Estimates, from a fitted model

For each compound: ML-estimated effective electron mass [m0]; ML-estimated bulk modulus [GPa]; ML-estimated thermal conductivity [W m⁻¹ K⁻¹]; ML-estimated Young's modulus [GPa]
V6Cl7 | 3.58, 33, 2.84, 44.6
Cu₁.₀₀₁Al₁.₀₉₆₅Ga₃.₂₈₉₅Se₈.₆₁₃ | 0.190, 47, 1.84, 60